PdGe₂ (Fm3̄m), (111) face by ML-RPBE → ΔE_ads(CH₃) at the RPBE level 0.72 eV